ML estimates for materials that may not exist (not calculations).

We ran ML-r²SCAN on Zn2RuF8 (C2/m) and found that its electron effective mass is 23.9 m₀.

We ran ML-r²SCAN on CaMg₆ZnO₈ (No. 123) and found that its electron effective mass is 0.37 m₀.

We ran ML-r2SCAN+U on Ba₂FeScO₆ (No. 225) and found that its electron effective mass is 1.12 m₀.

When Ca3Al2P4 (Pnnm) is calculated with ML-r2SCAN+rVV10, the electron effective mass is 0.41 m₀.

When BiGeCoO₆ (No. 102) is calculated with ML-r2SCAN+U, the electron effective mass is 0.28 m₀.

When Ag₃Gd(PO₄)₂ (No. 4) is calculated with ML-r²SCAN, the electron effective mass is 0.52 m₀.

When Zn2SnSiAs4 (I-42m) is calculated with ML-HSE06+SOC, the electron effective mass is 0.114 m₀.

We ran ML-r²SCAN on RbZnRhF6 (Imma) and found that its electron effective mass is 2.41 m₀.

We ran ML-r2SCAN+rVV10 on C₆H₁₀N₂₀O₆ (No. 2) and found that its electron effective mass is 12.2 m₀.

When RaCu2O4 (I41/a) is calculated with ML-r²SCAN, the electron effective mass is 4.8 m₀.

We ran ML-r²SCAN on Ba₂Ag₂ZrS₅ (No. 12) and found that its electron effective mass is 0.56 m₀.

When C9H11IO3 (P1) is calculated with ML-r2SCAN+rVV10, the electron effective mass is 5.8 m₀.

When SrMgMnFeTe₄ (No. 2) is calculated with ML-r2SCAN+rVV10, the electron effective mass is 3.6 m₀.

When gold(II) sulfate (No. 5) is calculated with ML-r2SCAN+rVV10, the electron effective mass is 7.8 m₀.

When ZnCo₂Se₄ (No. 227) is calculated with ML-r2SCAN+rVV10, the electron effective mass is 0.65 m₀.

We ran ML-r2SCAN+rVV10 on TlSnClF₂ (No. 4) and found that its electron effective mass is 0.82 m₀.